{"compound": "amorphous Hf81Sc19 oxide", "method": "ML-r2SCAN+rVV10", "remark": "a learned potential made the glass", "density [g/cm³]": 8.61}
{"compound": "trigonal V₂Sc₄Fe₈SrO₂₄", "space_group": "P3̄m1, trigonal", "method": "ML-HSE06", "estimated band gap [eV]": 3.11}
{"compound": "rhombohedral SnRh₃Sr₂", "space_group": "R3̄m, rhombohedral", "method": "ML-r²SCAN", "shear modulus [GPa]": 42.3}
{"compound": "monoclinic As₂Te₂O₉(010) surface", "space_group": "Cc, monoclinic", "system": "from the bulk band edges", "method": "ML-HSE06", "ionization energy [eV]": 8.91}